Values estimated by a neural network for materials that may not exist (not simulated directly).

At the ML-r²SCAN, quasi-harmonic to first order level, Fe3TiH (space group Pm-3m) shows a direction-averaged linear expansion coefficient α_L(300 K) computed with the r2SCAN functional of 10.1 ×10⁻⁶ K⁻¹. At the ML-r2SCAN meta-GGA level, Al9 Mg1 Pt5 Ta1 (space group I4/mmm) shows a direction-averaged coefficient of linear thermal expansion (CLTE) at 300 K of 8.7 ×10⁻⁶ K⁻¹. At the ML-r2SCAN meta-GGA level, Au1 Ce1 Pb1 (space group P63/mmc) shows a direction-averaged coefficient of linear thermal expansion (CLTE) at 300 K of 15.2 ×10⁻⁶ K⁻¹. At the ML-r²SCAN, quasi-harmonic to first order level, Be2 Ge3 Mg2 O15 Si2 Sr1 (space group P1) shows a direction-averaged linear expansion coefficient α_L(300 K) computed with the r2SCAN functional of 6.4 ×10⁻⁶ K⁻¹. According to ML-r²SCAN, quasi-harmonic to first order, Ag1 Cl2 F2 K3 Ra1 (space group R-3m) has a direction-averaged linear expansion coefficient α_L(300 K) computed with the r2SCAN functional of 30.0 ×10⁻⁶ K⁻¹. According to ML-r2SCAN meta-GGA, cadmium zirconate (CdZrO3) (space group Pnma) has a direction-averaged coefficient of linear thermal expansion (CLTE) at 300 K of 7.5 ×10⁻⁶ K⁻¹. According to ML-r²SCAN, quasi-harmonic to first order, Sc2Fe2Si2RuC2 (space group P4mm) has a direction-averaged linear expansion coefficient α_L(300 K) computed with the r2SCAN functional of 7.2 ×10⁻⁶ K⁻¹. At the ML-r²SCAN, quasi-harmonic to first order level, BaLaNpO6 (space group P-31c) shows a direction-averaged linear expansion coefficient α_L(300 K) computed with the r2SCAN functional of 8.5 ×10⁻⁶ K⁻¹. According to ML-r²SCAN+rVV10, As3 Ga4 P1 (space group P-43m) has a direction-averaged coefficient of linear thermal expansion (CLTE) at 300 K of 6.0 ×10⁻⁶ K⁻¹. At the ML-r²SCAN, quasi-harmonic to first order level, nickel gallate (NiGa2O4) (space group Fd-3m) shows a direction-averaged linear expansion coefficient α_L(300 K) computed with the r2SCAN functional of 6.2 ×10⁻⁶ K⁻¹. At the ML-r2SCAN meta-GGA level, Ga3 Hf8 Sb1 (space group Pnma) shows a direction-averaged coefficient of linear thermal expansion (CLTE) at 300 K of 8.6 ×10⁻⁶ K⁻¹. At the ML-r²SCAN+rVV10, quasi-harmonic to first order level, cadmium telluride (CdTe) (space group P1) shows a direction-averaged linear expansion coefficient α_L(300 K) computed with the r2SCAN functional of 4.9 ×10⁻⁶ K⁻¹. At the ML-r²SCAN, quasi-harmonic to first order level, BSbO4 (space group P21/c) shows a direction-averaged linear expansion coefficient α_L(300 K) computed with the r2SCAN functional of 4.3 ×10⁻⁶ K⁻¹. At the ML-r²SCAN, quasi-harmonic to first order level, Co5 Si10 Ta3 V2 (space group C2/m) shows a direction-averaged linear expansion coefficient α_L(300 K) computed with the r2SCAN functional of 7.6 ×10⁻⁶ K⁻¹. According to ML-r2SCAN meta-GGA, Ge2 Mo1 Ti1 (space group P4/nmm) has a direction-averaged coefficient of linear thermal expansion (CLTE) at 300 K of 9.6 ×10⁻⁶ K⁻¹. At the ML-r2SCAN meta-GGA level, C18H10Br2N2O4 (space group P21/c) shows a direction-averaged coefficient of linear thermal expansion (CLTE) at 300 K of 19.1 ×10⁻⁶ K⁻¹.